# Machine-learning estimates for known or invented materials

We ran ML-LDA on V2RuGe (space group Ama2) and found that its E_f is -0.45 eV/atom.

We ran ML-HSE06 + SOC on an In0.1875Al0.125Ga0.6875P/AlxGa1−xAs (x = 0.1875) heterostructure, pseudomorphic on GaAs(110) (remark: this method failed a lab check) and found that its Ec(second layer) - Ec(first layer) is -0.11 eV.

When Si3As2O9 (space group I-43m) is calculated with ML-HSE06, the predicted energy gap is 6.40 eV.

When the Ca4Nb2O9 (11-1) surface (space group P1) is calculated with ML-r²SCAN+rVV10, the surface energy σ is 1.25 J m⁻².

When monolayer WS2 on Ag(110) is calculated with ML-r²SCAN+rVV10 with HSE06 band edges (remark: this method failed a lab check), the φBn is 0.39 eV.

When C16H16N2O2S2 (space group C2/c) is calculated with ML-r²SCAN+rVV10, the predicted energy gap is 2.97 eV.

When Y3FeI7 (space group R3m) is calculated with ML-r2SCAN, the modulus of rigidity (G) is 8.3 GPa.

When hexagonal Yb3Si5(10-10) on top of orthorhombic CoAsS(010) is calculated with ML-r²SCAN+rVV10 (remark: this method failed a lab check), the work of separation W_sep is 1.86 J m⁻².

When Ca2AsAt (space group Fd-3m) is calculated with ML-HSE06, the predicted energy gap is 2.20 eV.

When amorphous As32Si15S53 is calculated with ML-r²SCAN+D3 (remark: a learned potential made the glass), the predicted electronic gap not counting tail states is 2.23 eV.

We ran ML-r²SCAN+rVV10 on amorphous ZnO–Ga2O3–SiO2 (72.6 mol% ZnO, 19 mol% Ga2O3, 8.3 mol% SiO2) (remark: a learned potential made the glass) and found that its formation energy relative to the pure elements is -1.85 eV/atom.

We ran ML-r²SCAN+rVV10 on MgZn2Be2Te5 (space group P-4m2) (remark: without LO-TO splitting) and found that its top zone-centre optical mode is 479 cm-1.

We ran ML-r²SCAN+rVV10 on Sr2CaAs2 (space group Ibam) and found that its isotopically pure average lattice thermal conductivity at 300 K (r2SCAN, BTE) is 1.53 W/mK.

When CuAl3Sb2Te2 (space group P-4m2) is calculated with ML-r²SCAN+rVV10, the modulus of rigidity (G) is 28.4 GPa.

When CuS (space group R3m) is calculated with ML-HSE06, the predicted energy gap is 0.00 eV.

When a MgS1−xTex (x = 0.5625)/MgS0.125Se0.4375Te0.4375 heterostructure, pseudomorphic on GaSb(001) is calculated with ML-HSE06 + SOC (remark: this method failed a lab check), the Ev(first layer) - Ev(second layer) is 0.12 eV.